crystal  space group  system  method  result
AgGa  P63/mmc, hexagonal  Ag(i) diffusion, path: the easiest  ML-r²SCAN on a learned potential's paths  barrier height for migration 0.08 eV
Co (10-10)/single-layer SnS2 contact  -  -  ML-r²SCAN+rVV10  W_ad (unrelaxed) 5.77 J/m^2